Properties predicted by machine learning (not first-principles results):

tetragonal ScZr2Ga9 (No. 123), one zirconium and one scandium atom with their lattice sites swapped, charge: 0 by ML-DFT-r2SCAN → antisite pair formation energy (nearby sites) 0.0 eV
ZrTi2C (Cmmm), Ti and Zr on each other's sites, charge: 0 by ML-DFT-r2SCAN → antisite pair formation energy (nearby sites) 0.4 eV
ScHf3Si4 (Pm), Sc and Hf on each other's sites, charge: 0 by ML-DFT-r2SCAN → antisite pair formation energy (nearby sites) 0.1 eV
rhombohedral BePtF6 (No. 148), one platinum and one beryllium atom with their lattice sites swapped, charge: 0 by ML-DFT-r2SCAN → antisite pair formation energy (nearby sites) 3.0 eV
AgRhO2 (R-3m), Ag and Rh on each other's sites, charge: 0 by ML-DFT-r2SCAN → antisite pair formation energy (nearby sites) 3.7 eV
trigonal SrNiCu (No. 164), one nickel and one strontium atom with their lattice sites swapped, charge: 0 by ML-DFT-r2SCAN → antisite pair formation energy (nearby sites) 3.4 eV
triclinic Zn(IO3)2 (No. 1), one iodine and one zinc atom with their lattice sites swapped, charge: 0 by ML-DFT-r2SCAN → antisite pair formation energy (nearby sites) 2.7 eV
tetragonal Y5Pd2Au (No. 140), one palladium and one gold atom with their lattice sites swapped, charge: 0 by ML-DFT-r2SCAN → antisite pair formation energy (nearby sites) 0.3 eV